Estimated by a model fitted to DFT

α-quartz SiO2, nearest-neighbor pair of a Cu interstitial and Re in place of one Si atom / ML-HSE06 (remark: shallow levels aren't counted) / position of the -1/-2 level above the VBM 7.36 eV
diamond cubic Si, interstitial Mn with S occupying one Si site as its nearest neighbour / ML-estimated HSE06 (remark: shallow levels aren't counted) / +2/+1 thermodynamic level (from VBM) 0.12 eV
rhombohedral perovskite LaAlO3, Sr replacing a La atom beside Ba substituting for Al / ML-predicted HSE06 (remark: shallow levels aren't counted) / transition level above valence band (+2/+1) 0.08 eV
polar orthorhombic HfO2, interstitial O with interstitial Hf as its nearest neighbour / estimated HSE06 (remark: shallow levels aren't counted) / -1/-2 level relative to the VBM 5.02 eV